Learned estimates of DFT results for possibly hypothetical materials.

Ni2MnF6 (space group P42/mnm) | ML-r2SCAN+U | average electron effective mass: 2.76 m₀
dilithium chromate (space group Pmn21) | ML-DFT (r2SCAN) | average electron effective mass: 11.6 m₀
KLiSiF6 (space group P-31c) | ML-DFT (r2SCAN) | average electron effective mass: 0.62 m₀
Lu2Hf2O5S2 (space group I4/mmm) | ML-DFT (r2SCAN) | average electron effective mass: 0.64 m₀
FrTaF6 (space group R-3m) | ML-DFT (r2SCAN) | average electron effective mass: 15.5 m₀
C15H10KNO5 (space group P21) | ML-r2SCAN+rVV10 | average electron effective mass: 8.9 m₀
Tl2PbPuS4 (space group R3) | ML-r2SCAN+rVV10 | average electron effective mass: 12.2 m₀
Rb4Cd3Br10 (space group I4/mmm) | ML-r2SCAN+rVV10 | average electron effective mass: 0.33 m₀
Ba12Sr8Ni5O25 (space group P21) | ML-DFT (r2SCAN) | average electron effective mass: 15.6 m₀
Sr21Ca3P8O48 (space group P21) | ML-DFT (r2SCAN) | average electron effective mass: 4.1 m₀
Ag2ZnF4 (space group Pmm2) | ML-DFT (r2SCAN) | average electron effective mass: 0.46 m₀
BaH2SeS (space group P-1) | ML-r2SCAN+rVV10 | average electron effective mass: 0.61 m₀
BaSrIn4I8 (space group I-4) | ML-r2SCAN+rVV10 | average electron effective mass: 0.70 m₀
ScMo(BO3)2 (space group R-3) | ML-DFT (r2SCAN) | average electron effective mass: 1.99 m₀
Bi2GeSe4 (space group C2/m) | ML-r2SCAN+rVV10 | average electron effective mass: 0.204 m₀
thallium bismuth diselenide (space group R-3m) | ML-r2SCAN+rVV10 | average electron effective mass: 0.150 m₀
Y3LuBi12O24 (space group Pbca) | ML-r2SCAN, without spin-orbit coupling, over all directions | average electron effective mass: 0.55 m₀
Fr2KInF6 (space group Fm-3m) | ML-DFT (r2SCAN) | average electron effective mass: 0.47 m₀
Dy2CdCN2O3 (space group P-3m1) | ML-DFT (r2SCAN) | average electron effective mass: 0.58 m₀
C8H10N4O5 (space group P-1) | ML-r2SCAN+rVV10 | average electron effective mass: 7.4 m₀
P3NbO9 (space group Cc) | ML-DFT (r2SCAN) | average electron effective mass: 8.4 m₀
Y4Zr3MnN9 (space group P-1) | ML-DFT (r2SCAN) | average electron effective mass: 0.96 m₀
SrRb2F11 (space group P4/mmm) | ML-DFT (r2SCAN) | average electron effective mass: 8.0 m₀
KRbSi2H7 (space group P-1) | ML-DFT (r2SCAN) | average electron effective mass: 0.79 m₀
Ni2Sc2O5 (space group Cmcm) | ML-r2SCAN+U | average electron effective mass: 3.2 m₀
Nb3Sb(SO4)6 (space group R3) | ML-r2SCAN+U | average electron effective mass: 9.1 m₀
C12H8CuN6O7 (space group C2/c) | ML-r2SCAN+rVV10 | average electron effective mass: 20.6 m₀
Ba2AuCrBr6 (space group P-3m1) | ML-r2SCAN+rVV10 | average electron effective mass: 1.89 m₀
ScWO4Cl (space group Fmmm) | ML-DFT (r2SCAN) | average electron effective mass: 1.26 m₀
CdZn3Be4Se8 (space group P-42m) | ML-DFT (r2SCAN) | average electron effective mass: 0.227 m₀
CsK4Rb3Ca8As8 (space group P3m1) | ML-r2SCAN+rVV10 | average electron effective mass: 0.31 m₀
Cd2Cu6HgS12 (space group I41/amd) | ML-DFT (r2SCAN) | average electron effective mass: 0.78 m₀